Machine-learning estimates, not calculations

According to surrogate r2SCAN+rVV10, LiI(100) [Fm-3m] with a Cd(10-11) [P63/mmc] overlayer (remark: this method failed a lab check: work of separation) has an ideal work of separation (W_sep) of 0.3 J m-2.

At the surrogate r2SCAN+rVV10 level, RbNdO2(10-14) [R-3m] with an YSi2(11-20) [P6/mmm] overlayer (remark: this method failed a lab check: work of separation) shows an ideal work of separation (W_sep) of 0.8 J m-2.

At the surrogate r2SCAN+rVV10 level, Fd-3m TiW(100) [bcc (100)] on Fd-3m YPt2(111) shows an ideal work of separation (W_sep) of 4.2 J m-2.

At the surrogate r2SCAN+rVV10 level, YIr2(110) [Fd-3m] with a LaRh2(100) [Fd-3m] overlayer shows an ideal work of separation (W_sep) of 3.6 J m-2.

At the surrogate r2SCAN+rVV10 level, Fm-3m ScAs(100) on P63/mmc CuS(0001) shows an ideal work of separation (W_sep) of 1.1 J m-2.

According to surrogate r2SCAN+rVV10, CaMoO4(112) (scheelite structure) with a Cu(111) overlayer (remark: this method failed a lab check: a work of adhesion's change between two substrates) has a separation work of 0.7 J m-2.

According to surrogate r2SCAN+rVV10, YSi2(10-11) [P6/mmm] with a Ti(10-11) [P63/mmc] overlayer has an ideal work of separation (W_sep) of 3.4 J m-2.

At the surrogate r2SCAN+rVV10 level, CsPbF3(110) [Pm-3m] with a HfTe5(010) [Cmcm] overlayer (remark: this method failed a lab check: work of separation) shows an ideal work of separation (W_sep) of 0.2 J m-2.